Estimates for ideal, clean interfaces

Calculations on trigonal PtSe$_2$(0001) on top of D0a TaNi$_3$(001) with surrogate r²SCAN+rVV10 yield an interfacial work of separation of 1.85 J m⁻².
With surrogate r²SCAN+rVV10, we obtain for I4/mmm NbPd3(101) on I4/mcm Co2B(110) an interfacial work of separation of 5.77 J m⁻².
With surrogate r²SCAN+rVV10, we obtain for rutile IrO$_2$(110) on top of tetragonal TaO$_2$(110) an interfacial work of separation of 2.88 J m⁻².
Calculations on Pa-3 PdAs2(110) on Fm-3m Rb2TeCl6(110) with surrogate r²SCAN+rVV10 (remark: this method failed a lab check: work of separation) yield an interfacial work of separation of 0.3 J m⁻².